| Compound | Functional | Remark | Result |
|---|---|---|---|
| C-type Gd₂O₃(110) with an antiperovskite Na₃OCl(100) overlayer | ML-r2SCAN+rVV10 with HSE06 band edges | 4f levels left out | Ev(Na₃OCl) - Ev(Gd₂O₃) 0.32 eV |
| P-62m SrP(10-10) on P212121 Ag2GeO3(001) | ML-r2SCAN+rVV10 with HSE06 band edges | - | Ev(SrP) - Ev(Ag₂GeO₃) 0.95 eV |
| R-3m Ge4As2Te7(0001) on Pm-3m SrZrO3(100), fit 3 | ML-r2SCAN+rVV10 with HSE06 band edges | - | Ev(Ge₄As₂Te₇) - Ev(SrZrO₃) 1.54 eV |
| Fm-3m CaF2(111) on Pnna BiTaO4(010) | ML-r2SCAN+rVV10 with HSE06 band edges | - | Ev(CaF₂) - Ev(BiTaO₄) -3.69 eV |
| P-43m Cu3TaTe4(100) on Ibam SiS2(100) | ML-r2SCAN+rVV10 with HSE06 band edges | - | Ev(Cu₃TaTe₄) - Ev(SiS₂) 2.48 eV |
| cubic ScN(100) with a monoclinic ZrSe₃(001) overlayer | ML-r2SCAN+rVV10 with HSE06 band edges | - | Ev(ZrSe₃) - Ev(ScN) -0.56 eV |
| C-type Gd₂O₃(110) with an orthorhombic Bi₂O₂S(021) overlayer | ML-r2SCAN+rVV10 with HSE06 band edges | 4f levels left out | Ev(Bi₂O₂S) - Ev(Gd₂O₃) 1.52 eV |
| hexagonal BaAgSb(101̄0) with a monoclinic InGa₃N₄(010) [wurtzite (11-20)] overlayer | ML-r2SCAN+rVV10 with HSE06 band edges | - | Ev(InGa₃N₄) - Ev(BaAgSb) -2.18 eV |
| kesterite Cu₂ZnSnS₄(100) with a cubic LuNiSb(100) overlayer | ML-r2SCAN+rVV10 with HSE06 band edges | - | Ev(LuNiSb) - Ev(Cu₂ZnSnS₄) 0.81 eV |
| C-type Lu₂O₃(100) with a tetragonal BaHI(001) overlayer | ML-r2SCAN+rVV10 with HSE06 band edges | - | Ev(BaHI) - Ev(Lu₂O₃) 1.41 eV |
| orthorhombic Sb₂S₃(100) with a cubic ScPdSb(100) overlayer | ML-r2SCAN+rVV10 with HSE06 band edges | - | Ev(ScPdSb) - Ev(Sb₂S₃) 1.51 eV |
| orthorhombic Si₂N₂O(110) with a tetragonal TeO₂(100) overlayer | ML-r2SCAN+rVV10 with HSE06 band edges | - | Ev(TeO₂) - Ev(Si₂N₂O) -0.01 eV |
| rhombohedral GaF₃(011̄2) with a hexagonal CdS(112̄0) overlayer | ML-r2SCAN+rVV10 with HSE06 band edges | - | Ev(CdS) - Ev(GaF₃) 4.41 eV |
| Cmcm CaSO4(010) on Imma SiB3(110) | ML-r2SCAN+rVV10 with HSE06 band edges | - | Ev(CaSO₄) - Ev(SiB₃) -4.07 eV |
| rhombohedral InBO₃(101̄4) with a tetragonal Ga₂AsP(100) [zincblende (110)] overlayer | ML-r2SCAN+rVV10 with HSE06 band edges | - | Ev(Ga₂AsP) - Ev(InBO₃) 3.24 eV |
| rhombohedral TlSbTe₂(101̄1) with a cubic CaO(100) overlayer | ML-r2SCAN+rVV10 with HSE06 band edges | - | Ev(CaO) - Ev(TlSbTe₂) -1.56 eV |
| C2/c NdB3O6(10-1) on Aea2 Si2CN4(100) | ML-r2SCAN+rVV10 with HSE06 band edges | 4f levels left out | Ev(NdB₃O₆) - Ev(Si₂CN₄) -1.14 eV |
| trigonal Te(101̄0) with an orthorhombic TlAgTe(001) overlayer | ML-r2SCAN+rVV10 with HSE06 band edges | - | Ev(TlAgTe) - Ev(Te) -0.01 eV |
| Pm-3m ScF3(110) on P4/nmm LaCuOS(001) | ML-r2SCAN+rVV10 with HSE06 band edges | - | Ev(ScF₃) - Ev(LaCuOS) -6.03 eV |
| R-3m Sb2Te3(0001) on R3m MoS2(0001) | ML-r2SCAN+rVV10 with HSE06 band edges | - | Ev(Sb₂Te₃) - Ev(MoS₂) 0.78 eV |
| Pa-3 RuTe2(100) on C2/c InNbO4(010) | ML-r2SCAN+rVV10 with HSE06 band edges | - | Ev(RuTe₂) - Ev(InNbO₄) 2.25 eV |
| I-42m Cu2CdGeTe4(001) on Fm-3m GeTe(100) | ML-r2SCAN+rVV10 with HSE06 band edges | - | Ev(Cu₂CdGeTe₄) - Ev(GeTe) -0.31 eV |
| Amm2 KNbO3(010) on Fm-3m K2Te(110) | ML-r2SCAN+rVV10 with HSE06 band edges | - | Ev(KNbO₃) - Ev(K₂Te) -2.33 eV |
| I-42d AgInTe2(110) on Pa-3 MgSe2(100) | ML-r2SCAN+rVV10 with HSE06 band edges | - | Ev(AgInTe₂) - Ev(MgSe₂) 0.76 eV |